Estimates, from a fitted model

Columns: ML-estimated thermal conductivity [W/(m K)]; ML-estimated Young modulus [GPa]
BaRb<sub>2</sub>S<sub>2</sub> | 1.37, 30.1
Ga<sub>2</sub>S<sub>5</sub> | 2.31, 46.4
NbCu<sub>3</sub>Te<sub>0.93</sub>O<sub>3.07</sub> | 1.96, 72
Ba4ErB3O10 | 1.57, 88
Cl<sub>11</sub>K<sub>3</sub>Zr<sub>2</sub> | 1.06, 20.1
CoOSb | 6.3, 195
Ag<sub>4</sub>KTbTe<sub>4</sub> | 0.364, 34.1
GdOSbSe<sub>2</sub> | 1.49, 70
LaMnOS | 2.75, 98
Al<sub>2</sub>Ni<sub>3</sub>Sn<sub>2</sub> | 40.0, 151
CrInSe<sub>3</sub> | 1.77, 55
BaTi4Nb6O24 | 1.75, 162
LiY<sub>0.24</sub>Lu<sub>0.76</sub>F<sub>4</sub> | 3.80, 91
BaLa<sub>2</sub>Se<sub>4</sub> | 1.07, 70
Sr2Bi2Se3S2 [C2/m] | 0.79, 58
Nb<sub>2</sub>PdS<sub>6</sub> | 13.0, 63